formula & symmetry & case & theory & remark & (+/0) level's depth below the conduction band minimum [eV] \\
\hline
yavapaiite-type BaHf(PO4)2 & - & Ta at the Hf position & ML-DD-RSH-CAM & further charges may be stable & 3.3 \\
Y3ONS2 & C2/m, No. 12 & Te at the N position & ML-r2SCAN with HSE06 band edges & further charges may be stable & 0.1 \\
AgCuMgSiTe4 & I-4, No. 82 & Al at the Si position & ML-DFT-HSE06 & further charges may be stable & 1.6 \\
Mg4CdS5 & R-3m & interstitial Cd & ML-r2SCAN with HSE06 band edges & further charges may be stable & 0.4 \\
PNF2 & Cmc2_1, No. 36 & S at the F position & ML-DFT-HSE06 & further charges may be stable & 5.8 \\
In3AlN4 & Cm, No. 8 & H interstitial & ML-DD-RSH-CAM & further charges may be stable & 0.0 \\
Cu6NbVTe8 & P-42m, No. 111 & Mg at the Cu position & ML-r2SCAN+rVV10 with HSE06 band edges & further charges may be stable & 0.8 \\
AgGaTe2 & I-42d & Ga on Te's site & ML-DFT-HSE06 & further charges may be stable & 0.9 \\
Bi2Se2O9 & Pbcn & interstitial O & ML-DFT-HSE06 & further charges may be stable & 3.0 \\
BaMo4O8(PO4)2 & I-42m, No. 121 & H interstitial & ML-r2SCAN with HSE06 band edges & further charges may be stable & 1.4 \\
Zn2Sn2As3P & C2, No. 5 & Al at the Zn position & ML-r2SCAN+rVV10 with HSE06 band edges & further charges may be stable & 0.0 \\
stannic sulfide (SnS2) & P6_3mc, No. 186 & F at the S position & ML-r2SCAN+rVV10 with HSE06 band edges & further charges may be stable & 0.2 \\
InAsO4 & Cmcm & As on In's site & ML-r2SCAN with HSE06 band edges & further charges may be stable & 1.8 \\
zirconium(IV) selenide (ZrSe2) & P-3m1, No. 164 & F at the Se position & ML-r2SCAN+rVV10 with HSE06 band edges & further charges may be stable & 0.0 \\
Mg2AsF & I4_1/amd, No. 141 & F vacancy defect & ML-DFT-HSE06 & further charges may be stable & 0.6 \\
CsLi4NbO5 & P-1, No. 2 & Fe at the Li position & ML-r2SCAN with HSE06 band edges & further charges may be stable & 1.4 \\
Ca2Ge & Pnma & interstitial H & ML-r2SCAN with HSE06 band edges & further charges may be stable & 0.5 \\
Bi2MgS4 & R-3m & In on Mg's site & ML-r2SCAN+rVV10 with HSE06 band edges & further charges may be stable & 0.0 \\
AgCrCdSiTe4 & I-4, No. 82 & Cd-on-Ag antisite & ML-DFT-HSE06 & further charges may be stable & 0.1 \\
ZnV2O6 & Pbcn & C on O's site & ML-r2SCAN with HSE06 band edges & further charges may be stable & 1.0 \\
Sr11Al14O32 & C2, No. 5 & Dy at the Sr position & ML-r2SCAN with HSE06 band edges & further charges may be stable; 4f levels left out & 0.1 \\
magnesium boronitride (Mg3BN3) & P6_3/mmc, No. 194 & Si at the B position & ML-DFT-HSE06 & further charges may be stable & 2.0 \\
lithium metaperiodate (LiIO4) & P2_1/c, No. 14 & native O interstitial & ML-DFT-HSE06 & further charges may be stable & 2.4 \\
BaAu2S2 & I41/amd & interstitial Au & ML-r2SCAN+rVV10 with HSE06 band edges & further charges may be stable & 0.7 \\